Estimates, from a fitted model

Columns: ML-estimated characteristic Debye temperature [kelvin]; ML-estimated thermal conductivity [W/(m K)]; ML-estimated bulk modulus [GPa]
H3N2O2 is 280 1.83 11.8
TiZr2V is 210 13.7 92
BRh is 520 40.0 264
LiNi2Si is 460 79 150
K3CrGe2S3Se3 is 210 0.93 26.5
ErSn0.99Ge0.01Pd2 is 230 11.4 117
Ce2.82Y0.18GeO0.87 is 240 1.96 75
Mg3In18Ta2 [Fd-3m] is 180 15.9 59